# Approximate values from a learned model for materials that may not exist (not calculations)

ML-DFT (r2SCAN) predicts that crystalline Ru3ZrC4/a-Al2O3, interfacial oxygen 7 nm⁻² (remark: a learned potential made the glass; this method failed a lab check) has an effective work function of 4.72 eV. ML-r²SCAN+rVV10 gives La (001)/Mo-terminated rhombohedral MoB2-type MoB2 (0001) (remark: this method failed a lab check) a work of separation of 2.99 J/m². ML-hybrid DFT (HSE06) predicts that Zn7Al2Mn2GeTe8 (P-4m2) has an estimated band gap of 1.46 eV. ML-r²SCAN+rVV10 gives amorphous Ge–Sb–Te–Se (11 at.% Ge, 31 at.% Sb, 14 at.% Te and 44 at.% Se) (remark: a learned potential made the glass) a density of 5.17 g/cm³. ML-r²SCAN+rVV10 with HSE06 band edges predicts that Nb (110)/GeO2 (100) (rutile type) has an electron barrier of 0.13 eV. ML-r²SCAN+rVV10 predicts that InYN2 (I-42d) has an estimated band gap of 1.53 eV. ML-DFT (r2SCAN) gives MgZr9In2 (P4/mmm) a bulk modulus of 92 GPa. ML-DFT (r2SCAN) predicts that Ag7MgAl7RuF32 (P1) has a static permittivity of 7.4.